Rough figures, taken from calculations and perturbed at random

Formula  System  Method  E_CBM - E(0/-1) [eV]
m-hafnia  Zr atom occupying a Hf lattice site (Zr_Hf)  approximate DFT-HSE06  0.12